However they are worded, all statements below give machine-learned estimates of the named method's results, not calculations or measurements. Some random noise has been added.

ML-estimated r2SCAN predicts the work of separation for rhenium(0001) on Ta-terminated ditantalum boride (001) with 9.0 atoms of hydrogen per square nanometre between them (remark: not checked against measurements) to be 4.0 J m-2.
Density functional theory with ML-estimated HSE06 puts the E_bind (neutral defects, positive = bound) for Al in an interstitial position next to Mo in an interstitial position in Si at 1.3 eV.
Q: What is the ML-estimated HSE06 pairing energy (isolated defects minus complex) for neutral pair from neutral constituents for Fe on Si's site next to interstitial Ru in zinc-blende SiGe (F-43m, an ordered alloy)? A: about 1.6 eV.
For a nearest-neighbor Cr_i–C_i pair in zinc-blende ZnS (#216), the pair binding energy (positive if bound) for neutral pair from neutral constituents expected from ML-estimated HSE06 is 4.5 eV.
The ML-estimated HSE06 data give the binding energy Eb (neutral pair from neutral constituents, > 0 is attractive) for interstitial Li next to interstitial Pd in zinc-blende InP (F-43m) as 1.4 eV.
The short answer is that the ML-estimated HSE06 pair binding energy (neutral pair from neutral constituents, positive means attraction) for the P_Ge-Au_i complex in tetragonal GeO2 is about 2.5 eV.
The attachment energy (one extra neutral interstitial joining a neutral cluster, positive if bound) obtained with ML-estimated HSE06 for carbon at an interstitial site trapped by a monovacancy with three Mg substituted in its first shell in silicon is about 2.6 eV.
As for a vacancy decorated with one Te on adjacent substitutional sites in Si after capturing an extra sodium atom between lattice sites, the neutral-interstitial binding energy with ML-estimated HSE06 comes out at 2.08 eV.
For reference, the ML-estimated r2SCAN segregation energy per atom (most stable interface position minus a position inside the semiconductor) for the Nb3In (relaxed from COD 1538629)/silicon(111) interface with a substitutional arsenic atom (remark: an idealized interface) is about -0.7 eV.
Method: ML-estimated r2SCAN; property: relaxed work of separation (cost per unit area of detaching the film, with the impurity on the more favourable face); structure: titanium(0001) bonded to zinc fluoride (100) with hydrogen at 1 monolayer coverage in between (remark: not checked against measurements); value: 1.3 J m-2.
